Estimates, from a fitted model

Columns: ML-estimated volume per atom [Å³ per atom]; ML-estimated shear modulus μ [GPa]; ML-estimated highest optical phonon frequency [cm⁻¹]; ML-estimated Debye characteristic temperature [K]
Ca4Si6Pb6Br2O21: 15.23, 34.8, 1000, 321
Al3IN3 (Pnma): 15.02, 62, 910, 485
Dy2SbO2: 19.47, 34.5, 500, 237
NaYS2O6: 13.78, 23.0, 1100, 360
Rb3Au2I11: 42.1, 5.2, 190, 99.2
PbAg4C4O6: 14.05, 18.3, 1700, 221
Li0.51Zn0.49Ge1.5Ga0.5N3: 11.44, 90, 840, 593
BiTiTaO6: 12.86, 67, 920, 395
BeAgSb (P6_3mc): 18.00, 28.6, 350, 246
Er4Si2Se3O7: 14.92, 57, 850, 351
BaNiFeF7: 13.26, 30.1, 620, 339
NaC8: 10.57, 75, 1600, 604
BaSr2Si2O7: 14.68, 43.4, 1000, 419
TeO7Cl2: 16.47, 9.8, 1100, 207
Se8Sb4H11: 19.32, 7.2, 2000, 166
Cu2O12RuS4: 13.21, 17.2, 1100, 295
ErGa9Ni3: 15.67, 56, 280, 352
LaPS4: 24.1, 18.9, 580, 269
Li4Fe3CoC4O14: 10.30, 35.1, 1500, 480
TbCd4La3O10: 15.07, 46.8, 600, 339
MnH8S2C2N6: 11.30, 7.9, 3600, 279
Sr6Nb3HO14: 14.85, 45.8, 1300, 393
EuAgAs4O12: 13.67, 31.8, 960, 339
Tl2CoAs2S5: 23.6, 12.8, 390, 179
CsSc3H2NO2: 15.14, 40.5, 1300, 390
Pr21Co8Sb7N12: 20.7, 44.6, 520, 275
K5TlTaSe3O3 (P-1): 26.6, 12.1, 660, 179
TmNiSi: 16.37, 67, 340, 338
Sr5Re3NO18: 14.05, 31.2, 1200, 303
ErNbO4: 12.15, 67, 820, 432
BaSb2H2F14 (P-1): 14.03, 11.5, 1500, 219
MnBa2Sb2HO9: 13.34, 48.7, 1400, 363